This document contains no calculations or measurements, only machine-learned estimates of what each named method would give. Some random noise has been added.

Note that the ML-predicted r2SCAN+rVV10 film-substrate work of separation (including relaxation, with the impurity remaining on the surface where it is more stable) for Fe (110) on Hf-terminated SrHfO3 (010) with nitrogen at an areal density of 6.0 nm^-2 between them (remark: this method failed a lab check: a work of adhesion's change between two substrates) is 1.4 J/m².
Applied to the interface between Cr (110) and C-terminated WC (0001) containing zirconium impurities at 1.4e15 cm⁻² (remark: not checked against measurements), ML-predicted r2SCAN gives the impurity-modified work of separation as about 5.0 J/m².
For the relaxed adhesion energy (work per area to split the interface, minimized over which surface keeps the impurity) for Hf (0001) on CoSi (001) with nitrogen at an areal density of 3.1 nm^-2 trapped beneath the film (remark: this method has passed no lab check, and failed one on pairs that react), the ML-predicted r2SCAN+rVV10 value is 4.10 J/m².
Q: What is the ML-predicted r2SCAN+rVV10 impurity-modified work of separation for a layer of Ni (111) on a substrate of VN (110) with chlorine at a dose of 8.4e14 cm^-2 sandwiched between them (remark: this method has passed no lab check, and failed one on pairs that react)? A: about 0.8 J/m².
For a film of Nb (110) on S-terminated Ti2SC (0001) with 13.6 magnesium atoms per square nanometre at the interface (remark: not checked against measurements), the work of adhesion (energy per area to part the interface into relaxed surfaces, leaving the impurity where the energy is lower) at the ML-predicted r2SCAN level of theory is 1.97 J/m².
Here the relaxed separation work for N-terminated Ta2N (-12-11) coated with Ag (111), with an amount of oxygen equivalent to 3/4 ML at the boundary (remark: this method has passed no lab check, and failed one on pairs that react) is given by ML-predicted r2SCAN+rVV10 as 0.5 J/m².
ML-predicted r2SCAN+rVV10 puts the work of separation for the Al (001)/Ti-terminated TiB2 (0001) interface with hydrogen impurities at 4.2e14 cm⁻² (remark: this method has passed no lab check, and failed one on pairs that react) at 3.24 J/m².
The table lists the ML-predicted r2SCAN+rVV10 relaxed work of separation (cost per unit area of detaching the film, with the impurity on the more favourable face) for Nb2C (01-11) coated with La (001), with 0.62 ML of sulfur at the boundary (remark: this method has passed no lab check, and failed one on pairs that react) as 2.3 J/m².
At the ML-predicted r2SCAN+rVV10 level, the relaxed work of separation for C49-structured TiSi2 (001) covered first with titanium at a dose of 5.1e14 cm^-2 and then with Au (111) (remark: this method has passed no lab check, and failed one on pairs that react) is 2.8 J/m².
Based on ML-predicted r2SCAN+rVV10, the work of separation (relaxed separated slabs minus the joined interface, per unit area, with the impurity on its preferred side) for the interface between Sn (100) and ZnO (10-10) containing 2.6 atoms/nm² of chromium (remark: this method failed a lab check: a work of adhesion's change between two substrates) is estimated at 1.5 J/m².
ML-predicted r2SCAN | the interface between Pt (001) and Hf-terminated SrHfO3 (010) containing a sheet density of 1.2e15 zirconium atoms per cm² (remark: not checked against measurements) | relaxed separation work (lower of the values for leaving the impurity on the film or on the substrate) | 1.90 J/m²
With the ML-predicted r2SCAN+rVV10 functional, the work of separation after relaxation for a film of Sn (100) on MoB2 (10-14) with nitrogen at 1.30 monolayer coverage at the interface (remark: this method has passed no lab check, and failed one on pairs that react) works out to 1.2 J/m².
For the relaxed separation energy per unit area of the Au (001)/Pd2Si (11-21) stack with 0.33 ML of sulfur between the layers (remark: not checked against measurements), ML-predicted r2SCAN yields 0.7 J/m².
For the Tl (0001)/O-terminated PtCoO2 (0001) interface after the addition of nitrogen at 5.6 atoms per nm² (remark: this method has passed no lab check, and failed one on pairs that react), the ML-predicted r2SCAN+rVV10 interfacial work of separation (both surfaces relaxed, impurity retained by the one that binds it more strongly) is 0.5 J/m².
Within the ML-predicted r2SCAN+rVV10 approximation, the relaxed work of separation for Pt (111) deposited over a sheet density of 4.3e14 oxygen atoms per cm² on rutile-structured GeO2 (101) (remark: this method failed a lab check: a work of adhesion's change between two substrates) takes the value 0.7 J/m².
In ML-predicted r2SCAN, the work of separation (relaxed, with the impurity staying on whichever surface gives the lower energy) associated with a film of CuAu (101) on LiF (001) with manganese at 0.83 monolayer coverage at the interface (remark: not checked against measurements) is 0.9 J/m².
The relaxed work of separation (impurity left on the energetically preferred surface) that ML-predicted r2SCAN assigns to TiAl (101) on tetragonal zirconia-structured HfO2 (101) with titanium at an areal density of 10.0 nm^-2 between them (remark: not checked against measurements) is about 2.48 J/m².
